Calculated results with some random noise added

approximate r2SCAN run on InGaZnO4, H in interstitial configuration in the +1 charge state, ordered crystalline finished: rate-limiting migration barrier (along [0 1 0]) = 0.49 eV
approximate HSE06 run on β-Ga2O3, calcium atom occupying a gallium site finished: 0/-1 charge-state transition energy above the VBM = 0.78 eV
approximate HSE06 run on α-quartz SiO2, P on Si's site next to interstitial F (remark: P_Si–F_i(0) is lower with its parts further apart; the host may rearrange around P_Si–F_i(-2)) finished: (0/-2) level measured from the valence band maximum = 6.54 eV
approximate HSE06 run on wurtzite GaN [P63mc], Cd_Ga substitutional defect as a nearest neighbour of Cd on the Ga sublattice finished: binding energy for E_F pinned at the conduction band's bottom = -0.67 eV
approximate HSE06 run on monoclinic ZrO2, C_O-C_O complex (remark: C_O–C_O(+6) may not be converged; a level of C_O–C_O may be missing) finished: transition level for +6/+4 relative to the VBM = 1.78 eV
approximate HSE06 run on α-Al2O3, nearest-neighbor pair of a C_O substitution and C replacing an O atom (remark: C_O–C_O(+4) may not be converged; the host may rearrange around C_O–C_O(+4); a level of C_O–C_O may be missing) finished: transition level for +4/+2 relative to the VBM = 1.58 eV
approximate HSE06 run on MgO, Cl_O bound to a nearest-neighbour O vacancy with charge +1, rock-salt (remark: At the highest saddle the closed shell isn't the lowest electronic state) finished: activation energy for migration (in all three dimensions) = 5.17 eV
approximate HSE06 run on germanium, hydrogen atom at an interstitial site paired with an O_i interstitial finished: complex binding energy with E_F at the conduction band's bottom = 0.66 eV
approximate HSE06 run on cuprite Cu2O, N_O-V_O pair (remark: at or just beyond a band edge in HSE06) finished: E_C − ε(+1/0) = 1.85 eV
approximate HSE06 run on Si-I, Ga on Si's site next to interstitial Cu finished: binding energy (positive if they attract) (between neutral defects) = 1.86 eV
approximate HSE06 run on 4H-SiC [P63mc], S at a C site next to S on the C site (remark: S_C–S_C(+4) may not be converged) finished: binding energy (positive if they attract) (Fermi level at mid-gap) = -1.69 eV
approximate HSE06 run on rhombohedral perovskite LaAlO3, substitutional hafnium on the aluminum sublattice paired with substitutional hafnium on the aluminum sublattice (remark: the host may rearrange around Hf_Al–Hf_Al(0)) finished: E_B (neutral) = 0.29 eV
approximate r2SCAN run on HfO2, interstitial Ni with charge +2, polar orthorhombic, unpaired electrons: 2 finished: long-range migration barrier (along [0 0 1]) = 2.33 eV
approximate HSE06 run on anatase TiO2, V_O-V_Ti pair (remark: the host may rearrange around v_O–v_Ti(+2); a lower state of v_O–v_Ti(+2) may be missing; the host may rearrange around v_Ti(0)) finished: equilibrium binding energy at the host's own trapped hole's level = 0.47 eV
approximate HSE06 run on zinc-blende GaAs [F-43m], Be_Ga-Ga_As complex finished: ε(0/-1) referenced to the valence band edge = 0.46 eV
approximate HSE06 run on SrTiO3 [I4/mcm], interstitial Zn in the +2 charge state, tetragonal finished: rate-limiting migration barrier (in all three dimensions) = 1.08 eV
approximate HSE06 run on HfZrO4 [Pc], +1 state of interstitially diffusing Cu, ordered ferroelectric finished: migration barrier (along [1 0 0]) = 1.3 eV
approximate HSE06 run on β-Si3N4, O substituting for N paired with P on the Si site (remark: the host may rearrange around O_N(0)) finished: binding energy (positive if they attract) (between neutral defects) = 4.2 eV
approximate HSE06 run on wurtzite AlN, Ca on Al's site next to Ca on Al's site finished: pair binding energy at total charge +2 = 0.26 eV
approximate HSE06 run on zinc-blende ZnS, Ag in place of one Zn atom finished: transition level above valence band (0/-1) = 0.39 eV
approximate HSE06 run on rutile SnO2, first-neighbour pair formed by Sb at a site normally held by Sn and a vacancy on the Sn sublattice (remark: Sb_Sn–v_Sn(+1) can rearrange into a lower defect; the host may rearrange around Sb_Sn–v_Sn(+1); the host may rearrange around Sb_Sn–v_Sn(0); Sb_Sn–v_Sn can rearrange into a lower defect) finished: ε(+1/0) − E_V = 1.37 eV
approximate r2SCAN run on WSe2, interstitial In atom in the +1 charge state, bulk 2H (remark: r2SCAN's barrier changed by -0.24 eV from the smaller supercell to the larger, so it may not be converged in the cell's size) finished: migration barrier (within the (0 0 1) plane) = 1.86 eV
approximate HSE06 run on GeO2, Be atom at an interstitial site, q = +2, α-quartz finished: migration barrier (along [0 0 1]) = 0.58 eV